Approximate values: calculated results with some random noise added.

Approximate r2SCAN puts the trap level Et − Ev (0/-) for F on O's site next to a vacancy of Hf in monoclinic HfO2 (P21/c) (remark: the host may rearrange around F_O–v_Hf(0); the host may rearrange around F_O–v_Hf(-1)) at about 0.68 eV.
Estimated trap level Et − Ev (3+/2+) for the V_O–V_Al complex in rhombohedral LaAlO3 (remark: the host may rearrange around v_Al–v_O(+3); the host may rearrange around v_Al–v_O(+2)) (approximate HSE06): about 0.72 eV.
Checked the approximate r2SCAN trap level Et − Ev (3-/4-) for Si on Al's site next to a vacancy of N in wurtzite AlN (P63mc) (remark: Si_Al–v_N(-4) may not be converged) and got about 5.09 eV.
The approximate PBE0 number for the trap level Et − Ev (2-/4-) of the O_i–O_i complex in HfO2 (Pca21) (remark: O_i–O_i(-4) may not be converged) is 2.5 eV.
With the approximate r2SCAN functional, the trap level Et − Ev (2+/+) for the H_i–Mg_Si complex in alpha-quartz SiO2 (remark: the host may rearrange around Mg_Si–H_i(+2); the host may rearrange around Mg_Si–H_i(+1)) works out to 0.38 eV.
